Estimated by a model fitted to DFT

Formula  System  Functional  Equilibrium binding energy at the conduction band's bottom [eV]
rock-salt MgO  Co_i interstitial paired with a Co atom at an interstitial site  ML-HSE06  0.46